Li3AtF2 in Imm2 by ML-r2SCAN + SOC → r2SCAN gap with the coupling 3.06 eV